BiTl2AlSe6 in C2/c, no. 15
functional: ML-r²SCAN+rVV10
average electron effective mass: 0.44 m_e

Sr2LaOsO6 in Fm-3m, no. 225
functional: ML-r²SCAN
average electron effective mass: 0.84 m_e

Pr3V4HgC8O24 in Pbcm, no. 57
functional: ML-r²SCAN+U
average electron effective mass: 6.9 m_e

RaFe6P4O20 in P2_12_12_1, no. 19
functional: ML-r²SCAN+U
average electron effective mass: 23.1 m_e

SrZnOSe in R3m
functional: ML-r²SCAN
average electron effective mass: 0.226 m_e

MnSnSb2 in I-42d, no. 122
functional: ML-r²SCAN+rVV10
average electron effective mass: 0.29 m_e

Sr2BaHfO6 in Fm-3m
functional: ML-r²SCAN+U
average electron effective mass: 1.12 m_e

C2H8Co2O8P2 in P2_1/c, no. 14
functional: ML-r²SCAN+rVV10
average electron effective mass: 42 m_e

KRb3Na4Hf4S12 in Pm, no. 6
functional: ML-r²SCAN
average electron effective mass: 0.83 m_e

Ca2LaTaO6 in Pc, no. 7
functional: ML-r²SCAN
average electron effective mass: 2.12 m_e

K2BeGeTe4 in I-42m, no. 121
functional: ML-r²SCAN+rVV10
average electron effective mass: 0.36 m_e

GaSnPO6 in P-31c
functional: ML-r²SCAN
average electron effective mass: 0.30 m_e